Machine-learning estimates for materials that may not exist:

Q: What does ML-r2SCAN give for Mn6Si2B in P-62m?
A: The ω$_{max}$ is 583 1/cm.

Task: estimate the ML-r²SCAN+rVV10 shifted to the HSE06 gap result for monoclinic Se$_{3}$Tl$_{2}$U in C2/m, monoclinic.
Answer: static electronic birefringence 0.069

Q: What does ML-r²SCAN+rVV10 give for triclinic C$_{2}$H$_{12}$Cl$_{2}$N$_{8}$O$_{10}$La in P$\bar{1}$, triclinic?
A: The inverse volume compressibility is 21 GPa.

Task: estimate the ML-r2SCAN result for orthorhombic B$_{5}$F$_{3}$O$_{7}$Zn in Cmc2$_{1}$, orthorhombic (T/K = 300).
Answer: polycrystalline lattice thermal conductivity (100 nm grain size) 2.15 W m⁻¹ K⁻¹

Task: estimate the ML-r2SCAN result for trigonal AgFe$_{2}$Ru$_{3}$ in P$\bar{3}$m1, trigonal.
Answer: FM stabilisation energy against the most favourable competing order -32 meV per magnetic atom

Task: estimate the ML-r²SCAN+rVV10 result for rhombohedral SSeTeZr$_{2}$ in R$\bar{3}$m, rhombohedral.
Answer: reflectance at 550 nm 39.0 %

Q: What does ML-r2SCAN give for trigonal Ag$_{3}$P$_{2}$PdSc$_{12}$Se$_{6}$ in P$\bar{3}$1m, trigonal?
A: The V/N is 20.7 Å3/atom.

Task: estimate the ML-r2SCAN result for orthorhombic CaIr$_{5}$V$_{2}$ in Fmm2, orthorhombic.
Answer: log-log slope of magnetic moment versus volume 5.70

Task: estimate the ML-r2SCAN result for monoclinic Cu$_{2}$Pd$_{4}$Pt$_{3}$ in C2/m, monoclinic.
Answer: minimum plasma frequency 3.50 eV

Q: What does ML-r²SCAN and r²SCAN+rVV10 give for monoclinic Cs$_{3}$RbTe$_{10}$ in P2/m, monoclinic?
A: The ε$_{ionic}$ is 7.2.

Task: estimate the ML-r2SCAN result for cubic CuGaMnPt in F$\bar{4}$3m, cubic.
Answer: largest atom-resolved magnetic moment 4.0 μB

Task: estimate the ML-r2SCAN result for hexagonal FeNb$_{3}$Se$_{6}$ in P6$_{3}$22, hexagonal.
Answer: reflectance at 633 nm 37.4 %

Q: What does ML-r2SCAN give for Mn4InSiC2 in P-6m2?
A: The electronic density of states at the Fermi level N(E$_{F}$) is 0.334 per eV per atom.

Task: estimate the ML-r2SCAN result for YAuGa3 in I4mm.
Answer: N(E$_{F}$) including spin-orbit coupling 0.195 per eV per atom

Task: estimate the ML-r²SCAN+rVV10 result for molybdenum (110) (Im$\bar{3}$m) with a NdHg (110) (Pm$\bar{3}$m) overlayer.
Answer: CPD -1.30 eV

Task: estimate the ML-r2SCAN result for tetragonal CaHf$_{2}$Se$_{4}$ in I4/m, tetragonal.
Answer: longitudinal wave velocity 3.77 km s⁻¹